Machine-learning estimates, not calculations

1. K₂S(110) (Fm3̄m) grown on ScPdSb(110) (F4̄3m): ML-r2SCAN+rVV10 ideal work of separation (W_sep) 0.84 J m-2
2. NbGa₃(101) (I4/mmm) grown on TiSe₂(0001) (P3̄m1): ML-r2SCAN+rVV10 ideal work of separation (W_sep) 1 J m-2
3. ZrS₃(001) (P2₁/m) grown on YAlO₃(100) (Pnma): ML-r2SCAN+rVV10 ideal work of separation (W_sep) 0.49 J m-2
4. Au(100) (Fm3̄m) grown on RhSi(100) (P2₁3): ML-r2SCAN+rVV10 ideal work of separation (W_sep) 2.5 J m-2